Estimates, from a fitted model

Columns: ML-estimated optical dielectric constant; ML-estimated dielectric constant; ML-estimated highest Γ-point phonon frequency [cm^-1]; ML-estimated average atomic volume [Å³]
gold triiodide (AuI3): 10.7 8.3 183 37.5
NiO0.75S0.25: 6.7 13.3 502 10.34
ZnS0.06Se0.94: 6.0 9.1 268 22.5
ScV6Cu3F39: 2.52 5.9 827 13.41
Ba2HgRuS5: 6.8 15.0 420 25.2
Ge1 K1 Nb1 O5: 3.62 23.5 974 14.65
gallium monoxide (GaO): 3.95 7.8 635 14.67
Al1 H12 Y3: 5.4 14.8 1661 9.39
Ba2 Ga12 Mg2 O22: 3.16 10.2 836 13.14
Fe12 Mg2 O22 Sr2: 4.83 16.2 755 11.62
Al0.28In0.04Ga0.6392B0.0408N: 4.81 10.2 815 11.12
Si0.01Ge0.99: 16.2 16.5 342 22.7
Bi5 Cd3 Cs3 Zr2: 11.6 17.7 203 36.1
Cs2Se: 3.83 7.3 102 44.1
In2 S1 Sn1: 12.5 19.5 259 29.3
Mo1.73W0.27Te4: 16.0 17.6 290 25.0
Rb0.9Tl0.1F: 2.07 7.7 205 23.2
Ca1 Dy1 O3: 3.70 18.7 637 14.15
Lu1 S2 Tl1: 6.9 23.7 263 24.8
Ge3 Se4: 9.1 13.3 283 25.6
Rb2CdGeS0.8Se3.2: 4.69 8.6 350 29.6
Al2 In1 K3 P4: 6.2 11.8 443 25.9
Ga1 O4 Sm1 Sr1: 3.97 18.6 665 13.22
H2 Rb1: 2.45 6.8 1410 20.9
Cu2 S1 Se3 Sn1 Zn1: 8.5 12.7 313 22.2
Bi2 O1 Sn2 Te4: 30.7 143 285 29.2
Cl2 S3 Sb2 Zn1: 6.9 34.8 377 24.6
Mg1 Sb2 Sn1: 11.9 14.0 263 33.6
Lu0.99Dy0.01F3: 2.39 10.0 534 11.90
Ag3 C4 F9 Hg1: 2.61 6.1 1280 14.53
Y0.77VBi0.23O4: 4.36 17.3 902 13.52
Au1 La3 O6: 4.71 17.4 624 15.54